Output of a DFT surrogate for real and hypothetical materials

## tetragonal ZrO2(001) covered by InTe(100)
ML-r2SCAN+rVV10 results
remark: this method failed a lab check
work of separation: 0.41 J/m²

## Tl4GeTe4 (No. 14)
ML-r2SCAN+rVV10 results
hole mass: 0.67 m_e

## V3Mo8O15 (No. 155)
ML-r2SCAN+U results
shear modulus: 70 GPa

## Dy2SiO4Se (No. 57)
ML-PBE0 results
remark: 4f levels left out
predicted band gap: 4.31 eV

## Tl5In4Br9 (I4/mmm)
ML-HSE06 with spin-orbit coupling results
predicted band gap: 1.54 eV

## Ga(010)/single-layer ZrS3 junction
ML-r2SCAN+rVV10 with HSE06 band edges results
remark: this method failed a lab check
electron barrier: 0.12 eV

## RbYZnSe3 (No. 63)
ML-r2SCAN+rVV10 results
hole mass: 0.70 m_e

## Rh(111) contact on AlTaO4(010)
ML-r2SCAN+rVV10 with HSE06 band edges results
remark: this method failed a lab check
electron barrier: 1.61 eV

## interface between largely disordered Al and ZrO2
ML-r2SCAN results
remark: a learned potential made the glass; this method failed a lab check
effective work function: 3.63 eV

## P63/mmc Re(0001) on Pnma PtSi(011)
ML-r2SCAN+rVV10 results
remark: this method failed a lab check
work of separation: 3.54 J/m²

## Sr3Re6Te2O28 (P-3m1)
ML-r2SCAN+rVV10 results
hole mass: 9.0 m_e

## Ga2AsSb(001)/Co interface
ML-r2SCAN results
interface energy: 1.72 J/m²

## Ag2Zn2ThSiS4(AsS4)2 (No. 15), (110) slab
ML-r2SCAN results
ionization energy: 5.74 eV

## Sc2Mo2Au3 (No. 229)
ML-r2SCAN results
remark: without LO-TO splitting
top optical phonon: 246 cm-1

## Si(110)/PdH interface
ML-r2SCAN with HSE06 band edges results
remark: this method failed a lab check
electron barrier: 0.60 eV

## LaMg3(100) contact on Sr3Ti2O7(001)
ML-r2SCAN+rVV10 with HSE06 band edges results
remark: this method failed a lab check
electron barrier: 0.00 eV